Compound, Symmetry, Case, Theory, Result
BeLa3SbS7, "P6_3, hexagonal", -, ML-r²SCAN and HSE06, maximum shear piezoelectric charge constant 28.9 pC/N
MnCs2Cl6, "Fm-3m, cubic", -, ML-r²SCAN+U+rVV10, Debye temperature from the mean phonon frequency 300 K
PtCoMn2, "Fm-3m, cubic", -, ML-r2SCAN, site magnetic moment (max.) 3.75 Bohr magnetons
SrZn9GeMo3O20, "Cc, monoclinic", at T = 300 K, ML-r²SCAN+U, κ-weighted median phonon speed 2.50 km/s
Ge3Bi3BSe3O9, "P-1, triclinic", -, ML-r2SCAN, Debye temperature from the mean phonon frequency 656 K
Cu2PdGa2, C2/m, -, ML-r2SCAN, interband imaginary permittivity ε″ at 5 eV 7.64
zinc phosphorus triselenide (Zn2P2Se6), "R-3, rhombohedral", at T = 300 K, ML-r²SCAN+rVV10, τ_median of heat-conducting phonons 7.2 ps
Al9Mn2Hf2Y, "Immm, orthorhombic", -, ML-r2SCAN, mass density 5.62 g cm⁻³